Estimates from a network trained on simulations.

the Pt (001)/Ti-terminated 211 MAX-type Ti2SC (0001) interface was studied in ML-r2SCAN+rVV10 (remark: this method failed a lab check), where its ideal work of separation (W_sep) equals 6.1 J/m^2. the Pt (111)/rock salt-type NbC (001) interface was studied in ML-r2SCAN+rVV10 (remark: this method failed a lab check), where its ideal work of separation (W_sep) equals 3.3 J/m^2. the CoAl (110)/ilmenite-type MgTiO3 (10−14) interface was studied in ML-r2SCAN+rVV10 (remark: this method failed a lab check), where its ideal work of separation (W_sep) equals 1.2 J/m^2. Within ML-r2SCAN+rVV10, the Li (110)/zircon-type YPO4 (100) interface (remark: this method failed a lab check) is found to have an ideal work of separation (W_sep) of 0.9 J/m^2. Within ML-r2SCAN+rVV10, the Ti (0001)/fluorite-type CoSi2 (111) interface (remark: this method failed a lab check) is found to have an ideal work of separation (W_sep) of 4.6 J/m^2. Within ML-r2SCAN+rVV10, the Ti (0001)/monoclinic tungsten trioxide-type WO3 (010) interface (remark: this method failed a lab check) is found to have an ideal work of separation (W_sep) of 4.0 J/m^2. the Ag (111)/Ti-terminated 211 MAX-type Ti2SC (0001) interface was studied in ML-r2SCAN+rVV10 (remark: this method failed a lab check), where its ideal work of separation (W_sep) equals 3.3 J/m^2. Within ML-r2SCAN+rVV10, the AgMg (110)/TiO2 (001) (anatase type) interface (remark: this method failed a lab check) is found to have an ideal work of separation (W_sep) of 1.4 J/m^2. TiAl(101) on TiO2-ended SrTiO3(001) (cubic perovskite structure) was studied in ML-r2SCAN+rVV10 (remark: this method failed a lab check), where its ideal work of separation (W_sep) equals 2.1 J/m^2. Within ML-r2SCAN+rVV10, the Tl (0001)/CrB-type NbB (010) interface (remark: this method failed a lab check) is found to have an ideal work of separation (W_sep) of 2.2 J/m^2. the Au (111)/rock salt-type ZrC (001) interface was studied in ML-r2SCAN+rVV10 (remark: this method failed a lab check), where its ideal work of separation (W_sep) equals 2.0 J/m^2. Cu(111) on Ti-ended Ti2SC(0001) (211 MAX structure) was studied in ML-r2SCAN+rVV10 (remark: this method failed a lab check), where its ideal work of separation (W_sep) equals 4.1 J/m^2.